Surrogate-model predictions for known or invented materials.

Compound; Functional; Remark; E [GPa]
amorphous Hf0.36Zr0.33Ta0.21La0.1O2.055; ML-r2SCAN+rVV10; a learned potential made the glass; 124
amorphous La0.39Ti0.34Hf0.27O1.805; ML-r2SCAN+rVV10; a learned potential made the glass; 104